Crystal, Symmetry, Functional, Estimated E_gap [eV]
LiBiTe2, R-3m, ML-hybrid DFT (HSE06), 1.47
ordered MgTe0.8S0.2, R3m, ML-DD-r2SCANH with spin-orbit coupling, 3.08
Mn4 Nb2 O16 P2 Pb1, P-1, ML-hybrid DFT (HSE06), 3.31
Pa1 S6 Sr1 U1, P-31c, ML-hybrid DFT (HSE06), 2.39
As4 Ga2 Mn1 Si1, P2221, ML-HSE06+D3, 1.59
B2 O6 Pb1 Sr1, R-3, ML-G0W0 with spin-orbit coupling, 4.44
Ag2 Ca2 F2 S1 Se1, Pmma, ML-DD-RSH-CAM with spin-orbit coupling, 2.81
Ba1 Ir2 O5, Imma, ML-hybrid DFT (HSE06), 0.00
Ag1 Ba6 Mg7 N16 Ra14, P4/mmm, ML-hybrid DFT (HSE06), 0.00
Ga18 Ge4 Sb2 Sn1 Zn2, P-6m2, ML-hybrid DFT (HSE06), 0.00
Ni5Ge4O13, C2, ML-GW (G₀W₀@r2SCAN+U), 3.95
Zr2VSn2Se2O4, P4/mmm, ML-hybrid DFT (HSE06), 0.10
PbC2SN2O, R3c, ML-hybrid DFT (HSE06), 4.09
B3 F16 P3 Zn3, I212121, ML-DD-r2SCANH, 6.01
RbCa2Br5, Cmcm, ML-hybrid DFT (HSE06), 5.60
O6 Pb3 Te1, C2/c, an ML model of an optimally tuned hybrid with spin-orbit coupling, 3.49
C10H10Ga2Cl6N2Mg, P21/c, ML-hybrid DFT (HSE06), 4.78
Te2Np2O7, Cm, ML-hybrid DFT (HSE06), 2.47
Cd7 Hg8 Ni1 O16, C2/m, ML-hybrid DFT (HSE06), 1.56
Ac2Se5O13, P-1, ML-hybrid DFT (HSE06), 4.91
Be1 Sb2 Sn1, P41212, ML-G0W0 with spin-orbit coupling, 0.57
ordered Ba0.5Ca0.5Se, P4/mmm, ML-hybrid DFT (HSE06), 2.66
Rh2YSbO6, C2/m, ML-hybrid DFT (HSE06), 2.26
NaAgIn2Te4, R-3m, ML-GW (G₀W₀@HSE06), 0.36